1. Mn3NiIn4 (P4/mmm): ML-r2SCAN Poisson ratio 0.267
2. CrSn3Se6 (R3): ML-r2SCAN+rVV10 Poisson ratio 0.354
3. Sr3CaIr3C5 (R-3m): ML-r2SCAN Poisson ratio 0.343
4. Ca3FeScGe3O12 (Ia-3): ML-r2SCAN+U Poisson ratio 0.271